Machine-learning estimates, not calculations

{"compound": "NbP (101)/hexagonal CdS (10-10)", "method": "ML-r2SCAN+rVV10", "remark": "this method failed a lab check: work of separation", "work of interfacial separation [J/m2]": 1.44}
{"compound": "I4/mmm MoSi2(001) on Im-3m Na(100)", "method": "ML-r2SCAN+rVV10", "work of interfacial separation [J/m2]": 1.44}
{"compound": "Zr2Si (001)/LuPd (100)", "method": "ML-r2SCAN+rVV10", "work of interfacial separation [J/m2]": 3.58}
{"compound": "P63/mcm Zr5Al3C(10-10) on P21/c NdS2(010)", "method": "ML-r2SCAN+rVV10", "remark": "this method failed a lab check: work of separation", "work of interfacial separation [J/m2]": 2.09}